Formula	Symmetry	Case	Functional	Formation energy E_f [eV]
Cl12Gd7Ru	R-3, rhombohedral	neutral Gd vacancy (VGd), Gd-rich	ML-r²SCAN+rVV10	1.9
S3SeSi8Zr12	P4_1, tetragonal	neutral S vacancy (VS), S-rich	ML-r²SCAN+D4	4.1
Bi3CuY5	P6_3/mcm, hexagonal	neutral Bi vacancy (VBi), Bi-rich	ML-DFT-r2SCAN	3.6
Ti17Ru25Au6In16	I-43m	neutral Ti vacancy, Ti-rich	ML-DFT-r2SCAN	1.3
Cr3Cu2O8	P6_3mc, hexagonal	neutral Cu vacancy (VCu), Cu-rich	ML-r²SCAN+U	2.4
SiTe4Zr	Cmc2_1, orthorhombic	neutral Te vacancy (VTe), Te-rich	ML-r²SCAN+rVV10	1.6
PS2Th3	Immm, orthorhombic	neutral Th vacancy (VTh), Th-rich	ML-DFT-r2SCAN	1.6
V2InC	P63/mmc	neutral V vacancy, V-rich	ML-DFT-r2SCAN	2.7
B2O6SnZn	R-3, rhombohedral	neutral Zn vacancy (VZn), Zn-rich	ML-DFT-r2SCAN	8.0
Ga5Hf3In10Rh3	P4/mmm, tetragonal	neutral Ga vacancy (VGa), Ga-rich	ML-DFT-r2SCAN	0.2
LaBe3N3	P63/mmc	neutral N vacancy, N-rich	ML-DFT-r2SCAN	3.3
AlBiNiO4	P4_122, tetragonal	neutral O vacancy (VO), O-rich	ML-DFT-r2SCAN	4.0